orthorhombic TeAs₃CSe₃ (Pmmn) | ML-r²SCAN | κph,min 0.359 W/(m·K)
rhombohedral AgV(SO₄)₂ (R3̄) | ML-r²SCAN+U | κph,min 1.04 W/(m·K)
monoclinic HgNiF₄ (C2/c) | ML-r²SCAN+U | κph,min 0.804 W/(m·K)
Na2Li2CO4 (P-1) | ML-r²SCAN | κph,min 1.61 W/(m·K)